Machine-learning estimates, not calculations

| compound | theory | remark | interface separation energy [J/m^2] |
|---|---|---|---|
| CsCuO(100)/tetragonal zirconia(001) stack | ML-estimated r2SCAN+rVV10 | - | 1 |
| cubic cadmium selenide (110)/rhodium(III) sulfide (001) stack | ML-estimated r2SCAN+rVV10 | - | 0.83 |
| Hf3Te2(001)/RbSmS2(0001) stack | ML-estimated r2SCAN+rVV10 | this method failed a lab check: work of separation | 0.17 |
| lithium iodide (100)/yttrium fluoride (010) stack | ML-estimated r2SCAN+rVV10 | - | 0.45 |